Rough figures, taken from calculations and perturbed at random.

Within approximate r2SCAN meta-GGA, the segregation energy from bulk GaAs for Sc substituting for Ga or In at the In0.25Ga0.75As/GaAs(001) interface (at a coverage of 0.78 × 10¹⁴ atoms cm⁻²) comes to about -0.26 eV.
With exchange and correlation described by approximate r²SCAN (VASP, relaxed), the change in n-type Schottky barrier height for sample 10 of the junction between amorphous Ti0.50Si0.50 and the underlying Si with one Ga atom in an interstice of the film (site 1, coordination shell of 2 Ti and 8 Si) is 0.1 eV.
Note that the approximate HSE06 hybrid DFT metastable donor level (+/0) below E_c for Ga(i)–C(N) in α-gallium mononitride is 0.98 eV.
With exchange and correlation described by approximate HSE06 hybrid DFT, the donor level (+/0) above E_v for Mg(Hf)–La(Zr) in ordered Hf0.5Zr0.5O2 (Pc, no. 7, ordered arrangement of the alloy atoms) (remark: the host may rearrange around La_Zr–Mg_Hf(+1); the host may rearrange around La_Zr–Mg_Hf(0)) is about 1.0 eV.
Next is V(O)–S(O) in m-hafnium(IV) oxide (remark: a level of S_O–v_O may be missing), where approximate HSE06 hybrid DFT puts the binding energy E_b (> 0 is attractive) for neutral pair from neutral constituents at about 0.59 eV.
This section concerns Cu(i)–Hf(Si) in quartz (silicon(IV) oxide) (P3221, no. 154), whose binding energy E_b (> 0 is attractive) for neutral pair from neutral constituents in approximate HSE06 hybrid DFT is 1.18 eV.
Using approximate r2SCAN meta-GGA, we find that the double acceptor level (-/2-) above E_v for V(N)–Zn(Al) in 2H-aluminium nitride is about 4.62 eV.
Estimated lowest energy found relative to the nearest-neighbour configuration for defects 4.31 Å apart in charge state +1 for Hf(Al)–Ga(Al) in theta-aluminum(III) oxide (approximate r2SCAN meta-GGA): about 0.18 eV.
This section concerns NiTe2(0001) with an YZn(111) overlayer, whose ideal work of separation in approximate r²SCAN+rVV10 is 2.0 J m-2.
For V(Ga)–Zn(Ga) in InGaZnO4 (indium gallium zinc oxide) (P2/m, no. 10, ordered arrangement of the alloy atoms) (remark: Zn_Ga–v_Ga(-4) may not be converged; v_Ga can rearrange into a lower defect), we find the approximate HSE06 hybrid DFT binding energy E_b (> 0 is attractive) for Zn(Ga)′ + V(Ga)′′′ → (Zn(Ga)-V(Ga))′′′′ to be about -1.7 eV.
The binding energy E_b (> 0 is attractive) for neutral pair from neutral constituents that approximate HSE06 hybrid DFT assigns to Ga(Zn)–F(O) in zincite (zinc monoxide) is about -0.37 eV.
Estimated hole injection barrier for C2/m Nb2Se(100) on Pnma SrSnO3(001) (remark: this method failed a lab check: a barrier's change between two metals on one substrate) (approximate r²SCAN+rVV10 with HSE06 band edges): about 3.7 eV.
